formula  space group  method  remark  result
InGe4Sb4Te  P21/c, No. 14  ML-r2SCAN+rVV10  -  ΔHf 0.00 eV atom⁻¹
a-Ge49S17Sb34  -  ML-r2SCAN+rVV10  a learned potential made the glass  tensile modulus 47.0 GPa